Estimated by a model fitted to DFT

At the ML-predicted HSE06 level, a complex of a sodium-on-cadmium substitution and a silicon-on-cadmium substitution in zinc-blende CdTe shows an E_bind (neutral pair from neutral constituents, > 0 is attractive) of 1.85 eV.

At the estimated HSE06 level, a complex of a beryllium-on-yttrium substitution and a strontium-on-yttrium substitution in cubic Y2O3 (remark: shallow levels aren't counted) shows a (−1/−2) level relative to the valence band maximum of 1.62 eV.

According to ML-HSE06, W on Hf's site next to W on Hf's site in HfO2 in Pca21 (remark: shallow levels aren't counted) has a (−4/−6) level's depth below the conduction band minimum of 0.53 eV.

At the surrogate HSE06 level, diffusion of interstitial manganese in 4H-SiC (q = +2) shows a migration barrier of 2.89 eV.

At the estimated HSE06 level, a complex of a lithium-on-lanthanum substitution and a nitrogen-on-oxygen substitution in rhombohedral LaAlO3 in No. 167 shows an E_bind (Li_La⁻² + N_O⁻¹ -> (Li_La–N_O)⁻³, > 0 is attractive) of -0.27 eV.

At the surrogate HSE06 level, Ge on Zr's site next to Si on Zr's site in monoclinic ZrO2 in P21/c (remark: shallow levels aren't counted) shows a (+2/+1) level relative to the valence band maximum of 0.35 eV.

According to ML-estimated HSE06, diffusion of interstitial hydrogen in zinc-blende BAs (q = +1) has a migration barrier of 0.77 eV.

At the ML-predicted HSE06 level, a complex of a chlorine-on-oxygen substitution and an interstitial manganese atom in wurtzite ZnO in No. 186 (remark: shallow levels aren't counted) shows a (+3/+2) level's depth below the conduction band minimum of 1.49 eV.

According to ML-estimated r2SCAN, diffusion of interstitial lutetium in fluorite-type CaF2 (q = +3) has a migration barrier of 2.3 eV.

At the ML-estimated HSE06 level, a complex of a titanium-on-gallium substitution and an yttrium-on-gallium substitution in monoclinic Ga2O3 shows an E_bind (Ti_Ga⁺¹ + Y_Ga⁰ -> (Ti_Ga–Y_Ga)⁺¹, > 0 is attractive) of 0.14 eV.

At the surrogate HSE06 level, a complex of a carbon-on-oxygen substitution and a niobium-on-silicon substitution in α-quartz SiO2 shows an E_bind (C_O⁺² + Nb_Si⁺¹ -> (C_O–Nb_Si)⁺³, > 0 is attractive) of -0.77 eV.

At the surrogate HSE06 level, a complex of a silicon-on-aluminum substitution and an interstitial vanadium atom in wurtzite AlN (remark: shallow levels aren't counted) shows a (−1/−2) level relative to the valence band maximum of 5.54 eV.

According to ML-HSE06, a complex of lutetium on a lattice site and nitrogen on a lattice site in diamond (C) (remark: shallow levels aren't counted) has a (+2/+1) level's depth below the conduction band minimum of 5.05 eV.

At the surrogate HSE06 level, a complex of a hafnium-on-zirconium substitution and a titanium-on-silicon substitution in tetragonal ZrSiO4 in No. 141 (remark: shallow levels aren't counted) shows a (+1/0) level relative to the valence band maximum of 0.15 eV.

At the surrogate HSE06 level, diffusion of interstitial germanium in zinc-blende GaP (q = 0) shows a migration barrier of 0.84 eV.

At the estimated HSE06 level, a complex of an interstitial fluorine atom and an interstitial nickel atom in diamond cubic Si in No. 227 shows an E_bind (F_i⁻¹ + Ni_i⁰ -> (F_i–Ni_i)⁻¹, > 0 is attractive) of 0.36 eV.

According to ML-HSE06, N on O's site next to Te on O's site in InGaZnO4 in P2/m (an ordered alloy) has an E_bind (n-type limit, EF = Ec, > 0 is attractive) of 0.19 eV.

At the surrogate HSE06 level, a complex of an arsenic-on-sulfur substitution and a vacant sulfur site in molybdenite (MoS2) in No. 194 shows an E_bind (n-type limit, EF = Ec, > 0 is attractive) of -0.07 eV.

At the estimated HSE06 level, a complex of a titanium-on-hafnium substitution and an interstitial carbon atom in monoclinic HfZrO4 in No. 7 (ordered mixed crystal) shows an E_bind (Ti_Hf⁰ + C_i⁻² -> (Ti_Hf–C_i)⁻², > 0 is attractive) of 0.79 eV.

According to ML-estimated HSE06, Re on Ga's site next to interstitial F in wurtzite GaN in P63mc (remark: shallow levels aren't counted) has a (+2/+1) level relative to the valence band maximum of 1.08 eV.

At the ML-estimated HSE06 level, a complex of a strontium-on-lanthanum substitution and an interstitial beryllium atom in A-type La2O3 (remark: shallow levels aren't counted) shows a (+1/−1) level relative to the valence band maximum of 4.12 eV.

According to ML-HSE06, a complex of a lanthanum-on-aluminum substitution and an interstitial iron atom in sapphire (Al2O3) (remark: shallow levels aren't counted) has a (0/−1) level relative to the valence band maximum of 8.01 eV.

According to ML-estimated HSE06, a complex of an aluminum-on-boron substitution and a tungsten-on-boron substitution in cubic BN has an E_bind (n-type limit, EF = Ec, > 0 is attractive) of 0.49 eV.

According to ML-HSE06, Cu on Ga's site next to Te on Sb's site in zinc-blende GaSb in F-43m has an E_bind (Cu_Ga⁻¹ + Te_Sb⁺¹ -> (Cu_Ga–Te_Sb)⁰, > 0 is attractive) of 0.52 eV.